In Ho$_2$TeO$_2$, ML-estimated static dielectric constant is 19.

In GeMoPbO6, ML-estimated static dielectric constant is 46.

In LaHSO5, ML-estimated static dielectric constant is 8.

In GaNa$_3$Cs$_2$S$_4$, ML-estimated static dielectric constant is 6.4.